These calculated values have been blurred a little, so none is exact

With approximate HSE06, we obtain for the As_Si-As_Si pair in 4H-SiC (remark: a level of As_Si–As_Si(0) may be missing) a thermodynamic +2/0 level above the valence band of 3.08 eV.